Please note that all values here are machine-learned estimates of the indicated method's results, not actual calculations or measurements. Some random noise has been added.

ML-estimated r²SCAN+rVV10 puts the work of separation (relaxed, with the impurity staying on whichever surface gives the lower energy) for Cd (0001) deposited over Zr impurities at 9.2e14 cm⁻² on B-ended AlB2 (0001) (remark: this method has passed no lab check, and failed one on pairs that react) at 2.8 J m-2.
Note that the ML-estimated HSE06 hybrid DFT pairing energy for neutral pair from neutral constituents (energy cost of separating the pair) for the vacancy-Li pair ($\mathrm{Va_{Se}}$–$\mathrm{Li_{i}}$) in zinc-blende ZnSe is 1.2 eV.
Next is the Cuᵢ-Cu_Zn complex in cubic ZnSe, where ML-estimated HSE06 hybrid DFT puts the binding energy (positive means attraction) for neutral pair from neutral constituents at 2.3 eV.
With exchange and correlation described by ML-estimated HSE06 hybrid DFT, the binding energy (positive if they attract) (between neutral defects) for interstitial Fe next to interstitial Fe in zinc-blende SiGe (F-43m, an ordered alloy) is about 1.13 eV.
The ML-estimated HSE06 hybrid DFT functional places the pair binding energy for neutral defects (positive means attraction) for the Be(Si)-Sc(i) complex in zinc blende Si0.5Ge0.5 (F-43m, ordered alloy) at 2.2 eV.
